PdGe14Si17 (Pm) was studied in ML-r2SCAN, where its quasi-static Q_LSPR (−ε1/ε2) at 633 nm equals 0.0.